A fitted model's guesses for possibly hypothetical materials:

With ML-r2SCAN, we obtain for amorphous SiO2/HfO2 with an oxide layer of 75% Sr and 25% U (remark: a learned potential made the glass; this method failed a lab check; the HfO2 is largely crystalline) a threshold voltage shift ΔVth of -0.749 V.

Calculations on an AgMg(110) coating on ZnO(11−20) with ML-r2SCAN+rVV10 (remark: this method failed a lab check) yield a W_sep of 1.53 J/m2.

Calculations on V3Sn on 4H-SiC(0001) with ML-r2SCAN with HSE06 band edges (remark: this method failed a lab check) yield an electron Schottky barrier of 0.88 eV.

With ML-r2SCAN with HSE06 band edges, we obtain for Y2C in contact with Ga2AsSb(001) (remark: this method failed a lab check) an electron Schottky barrier of -0.21 eV.

With ML-r2SCAN+rVV10, we obtain for cubic Ge(110) with a cubic K2O(111) overlayer, fit 3 (remark: this method failed a lab check) a W_sep of 0.46 J/m2.

Calculations on Fd-3m MgAl2O4(100) on Cmcm SnSe(010) with ML-r2SCAN+rVV10 with HSE06 band edges yield a valence band discontinuity ΔEv (positive if higher in MgAl2O4) of -4.44 eV.

Calculations on olivine-type Ca2GeO4(010) with a ferroelectric orthorhombic ZrO2(110) overlayer with ML-r2SCAN+rVV10 (remark: this method failed a lab check) yield a W_sep of 2.01 J/m2.

With ML-RPBE, we obtain for the (10-17) surface of manganese iron selenide Mn3FeSe6 [R3] a DFT-RPBE CO adsorption energy of -0.49 eV.

Calculations on Fm-3m LaMg3(110) on Fm-3m KBr(110), fit 3 with ML-r2SCAN+rVV10 with HSE06 band edges (remark: this method failed a lab check) yield an electron Schottky barrier of 1.07 eV.

Calculations on the (11-1) surface of Bi2SbSe5 [P2/m] with ML-r2SCAN+rVV10 yield a surface energy per unit area of 0.29 J/m2.

Calculations on intermetallic HoIrCu [Imma] with ML-r2SCAN (remark: 4f levels left out) yield an estimated energy band gap of 0.00 eV.

With ML-r2SCAN+rVV10 with HSE06 band edges, we obtain for ML GaTe on a Hf(0001) electrode (remark: this method failed a lab check) an electron Schottky barrier of 0.73 eV.

Calculations on a cubic TmAu(100) contact on tetragonal CdZnTe2(100) [zincblende (110)] with ML-r2SCAN+rVV10 with HSE06 band edges (remark: this method failed a lab check; 4f levels left out) yield an electron Schottky barrier of 0.35 eV.

With ML-r2SCAN+rVV10, we obtain for glassy germanium niobium oxide (Nb/(Ge+Nb) = 0.41) (remark: a learned potential made the glass) a density (d) of 3.84 g cm⁻³.

With ML-r2SCAN+rVV10 with HSE06 band edges, we obtain for a hexagonal Mg(0001) contact on orthorhombic SrCaSn(101), fit 2 (remark: this method failed a lab check) an electron Schottky barrier of 0.16 eV.

With ML-r2SCAN, we obtain for crystalline AlTc on amorphous Al2O3 (remark: a learned potential made the glass; this method failed a lab check) a metal gate effective work function of 4.31 eV.

Calculations on intermetallic Ni12Ga3Sn [Im-3m] with ML-r2SCAN yield an estimated energy band gap of 0.00 eV.

Calculations on BaGeOsO6 [P1] with ML-r2SCAN yield a hole effective mass mh* of 9.4 m_0.

With ML-r2SCAN with HSE06's shift, we obtain for amorphous S25Sn12Se63 (remark: a learned potential made the glass; this method failed a lab check) an estimated optical band gap (Tauc) of 1.48 eV.

Calculations on P on Ga's site in GaAl4P5 [Imm2] with ML-HSE06 (remark: further charges may be stable) yield an E(+/0) - E_VBM of 1.51 eV.

With ML-HSE06, we obtain for Sc2(CO3)3 (scandium(III) carbonate) [Pmc21] an electronic part of the relative permittivity (εel) of 2.72.

With ML-r2SCAN, we obtain for the calcium palladium hydride Ca2PdH4 [Pnma] (temperature: 300) a lattice contribution to the thermal conductivity at 300 K (directional average, single isotope per element, r2SCAN + BTE) of 3.02 W/(m·K).

With ML-r2SCAN, we obtain for the barium silver niobium selenide BaAg2NbSe4 [I-42m] a G of 11.0 GPa.

Calculations on glassy Ge–As–Te–Se (4 at.% Ge, 29 at.% As, 17 at.% Te and 50 at.% Se) with ML-r2SCAN+rVV10 (remark: a learned potential made the glass) yield a ΔEf of -0.01 eV/atom.